A fitted model's guesses for materials that may not exist (not first-principles results):

1. film of HfRh on a-HfSiO4: ML-r²SCAN (remark: a learned potential made the glass; this method failed a lab check) effective work function of the metal on the dielectric 4.13 eV
2. double perovskite Cs2KBiF6: ML-r²SCAN conduction-band effective mass 1.80 m₀
3. CaAl2Te4 (space group P4/nbm), Tm_Ca: ML-HSE06 (remark: further charges may be stable; 4f levels left out) ε(+1/0) − E_v 1.97 eV
4. Ga–Y–Ti–O–N glass (26.4 at.% Ga, 13.2 at.% Y, 3 at.% Ti, 42 at.% O and 15.5 at.% N): ML-r²SCAN (remark: a learned potential made the glass) per-atom formation energy -2.27 eV/atom